Machine-learning estimates, not calculations

polar orthorhombic HfO2, Al_Hf-Hf_O complex by surrogate HSE06 (remark: shallow levels aren't counted) -> transition level above valence band (-2/-3) 5.53 eV